Note: every value here is a machine-learned estimate of the named method's result; none was calculated or measured. Some random noise has been added.

The entry for the defect in diamond-cubic Ge (Fd$\bar{3}$m) made by adding a single vanadium interstitial to a vacancy decorated with four N on adjacent substitutional sites (remark: all defects neutral) records the ML-predicted HSE stepwise interstitial binding energy as 2.5 eV.
The ML-predicted HSE number for the binding energy (positive if they attract) (between neutral defects) of a magnesium–bromine defect pair (Mg_Si–Br_Si) in zincblende SiGe (ordered arrangement of the alloy atoms) is 1.80 eV.
The ML-predicted HSE result for the binding energy (positive if they attract) (between neutral defects) of Hf on Si's site next to Y on Si's site in zinc-blende SiGe (F-43m, an ordered alloy) is 1.5 eV.
Method: ML-predicted HSE; property: binding energy (positive if they attract) (between neutral defects); structure: the (W_i–S_i) defect complex in diamond cubic silicon; value: 0.52 eV.
The ML-predicted HSE functional places the interstitial trapping energy for a vacancy decorated with three S on adjacent substitutional sites in diamond cubic Si (Fd-3m) with Mo at an interstitial site attached (remark: all defects neutral) at 2.11 eV.
According to ML-predicted HSE, the binding energy for neutral pair from neutral constituents (positive means attraction) for a complex of substitutional sulfur and substitutional tungsten in Ge (germanium) equals about 2.1 eV.
In the ML-predicted HSE description of the Pt<sub>Si</sub>–S<sub>Si</sub> center in zinc-blende SiGe (chemically ordered alloy), the pairing energy (isolated defects minus complex) for neutral defects is 1.27 eV.
Based on ML-predicted HSE, the cluster binding energy (isolated neutral vacancy and dopants minus the neutral cluster) for the vacancy-dopant cluster In2Ga2V in silicon (Si) is estimated at 5.8 eV.
For a Ni interstitial complexed with a substitutional Li atom (Niᵢ–Li_Ge) in germanium, ML-predicted HSE gives the pair binding energy (neutral defects, positive = bound) as about 2.81 eV.
If ML-predicted HSE is used for the Ni-Pd pair (Niᵢ–Pdᵢ) in zinc blende SiGe (F4̄3m, ordered alloy), the resulting E_bind (neutral pair from neutral constituents, isolated defects minus complex) is 0.8 eV.
In ML-predicted HSE, the incremental interstitial binding energy associated with a single Cr interstitial held at a complex of one vacancy and one Ga on adjoining lattice sites in diamond cubic Si (Fd-3m) (remark: all defects neutral) is 2.8 eV.
Method: ML-predicted HSE; property: E_bind (positive if bound) for neutral pair from neutral constituents; structure: an As-for-Si substitution paired with a B-for-Ge substitution (As_Si–B_Ge) in zinc-blende SiGe (an ordered alloy); value: 1.10 eV.
The ML-predicted HSE number for the binding energy (positive if they attract) (between neutral defects) of In on Ge's site next to interstitial N in zinc-blende SiGe (F-43m, an ordered alloy) is about 1.2 eV.
System: a vacancy of Ge next to Se on Ge's site in diamond-cubic Ge (Fd-3m); functional: ML-predicted HSE; binding energy (positive if they attract) (between neutral defects): 2.3 eV.
The predicted binding energy (positive if they attract) (between neutral defects) for the Ca–Pd complex (Ca_Ge–Pd_Si) in zinc blende Si0.5Ge0.5 (F-43m, no. 216, an ordered alloy), using ML-predicted HSE, is 2.0 eV.
Property: complex binding energy (neutral defects, > 0 is attractive); system: a Hf interstitial neighboring a Hf interstitial in zinc-blende SiGe (atomically ordered alloy); ML-predicted HSE value: 1.8 eV.
The ML-predicted HSE data give the binding energy E$_b$ (neutral pair from neutral constituents, energy released on pairing) for interstitial vanadium adjacent to Zr at a substitutional site in silicon (Si) as 1.54 eV.
For the E_bind (neutral defects, positive = bound) of a substitutional Zn atom complexed with Ta in an interstitial position (Zn_Si–Ta_i) in diamond cubic Si (#227), ML-predicted HSE yields 2.33 eV.
